Q: What does ML-r2SCAN with hybrid band edges give for the a-Sn0.7La0.3O1.85/1L-MoS2 insulator-semiconductor interface (remark: a learned potential made the glass; this method failed a lab check)?
A: The conduction-band edge of Sn0.7La0.3O1.85 above that of MoS2 is 0.16 eV.

Q: What does ML-GGA-PBEsol give for the (001) surface plane of Ir5Nb3P3Ti2Zn4 (P-1, No. 2)?
A: The work function φ is 4.48 eV.

Q: What does ML-r²SCAN give for Cr2F6Sr (Cmcm, No. 63)?
A: The formation energy is -3.19 eV/atom.

Q: What does ML-RPBE give for the (001) surface plane of AlCo5Si2 (P4/mmm, No. 123)?
A: The DFT (RPBE) adsorption energy for Cl* is -1.28 eV.

Q: What does ML-r2SCAN+rVV10 give for Ce7Sn7Sb17As (Cmmm)?
A: The estimated electronic band gap is 0.00 eV.

Task: estimate the ML-r2SCAN+rVV10 result for Pnma SnSe(100) on F-43m BeTe(111)B, fit 2 (remark: this method failed a lab check).
Answer: work of interfacial separation 0.56 J/m^2

Q: What does ML-r²SCAN give for La2HfTaN5 (Cmc21)?
A: The formation energy is -1.67 eV/atom.

Q: What does ML-r2SCAN+rVV10 with HSE06 band edges give for a CoAl(110)/Ge(110) Schottky contact, coincidence cell 2 (remark: this method failed a lab check)?
A: The E_c − E_F at the interface is 0.47 eV.

Task: estimate the ML-r²SCAN result for S4SnZn2 (I-42m, No. 121).
Answer: average lattice thermal conductivity κ_L at room temperature without isotope scattering (Boltzmann transport equation, r2SCAN) 10.6 W/(m·K)

Task: estimate the ML-r2SCAN+rVV10 result for Pd5B2(100)/TiN(100) (remark: this method failed a lab check).
Answer: work of interfacial separation 2.09 J/m^2

Task: estimate the ML-HSE result for the (1-10) surface plane of Cs2NNaSbTl (P-1, No. 2) (from the bulk band edges).
Answer: ionization potential 2.54 eV

Task: estimate the ML-r2SCAN+rVV10 result for LuSbSc4Se11Sr2 (C2/m, No. 12).
Answer: effective mass of electrons 1.21 m0

Q: What does ML-r2SCAN+rVV10 give for amorphous Zn73S15Sn12 oxide (remark: a learned potential made the glass)?
A: The ΔE_form is -1.75 eV/atom.

Q: What does ML-r²SCAN give for Cr3F15MoTl2 (P-3m1, No. 164) (at 300 K)?
A: The lattice thermal conductivity without isotope scattering is 1.07 W/(m·K).

Q: What does ML-HSE give for a-SiAlYON (24.4 at.% Si, 11.8 at.% Al, 1.9 at.% Y, 47 at.% O and 14.9 at.% N) (remark: a learned potential made the glass)?
A: The estimated band gap (tail states included) is 4.71 eV.

Q: What does ML-r2SCAN+rVV10 with HSE06 band edges give for the ZnSnAs2(110)/Na2Se(110) heterojunction?
A: The valence-band edge of ZnSnAs2 above that of Na2Se is 1.68 eV.